Machine-learning estimates, not calculations

2H-tungsten diselenide, Ti_{W}-Na_{i} complex | ML-HSE06 (remark: shallow levels aren't counted) | transition level above valence band (0/-1): 0.3 eV
zinc telluride (F-43m), F_{Te}-Sn_{Zn} complex | ML-predicted HSE06 (remark: shallow levels aren't counted) | transition level above valence band (+3/+1): 0.28 eV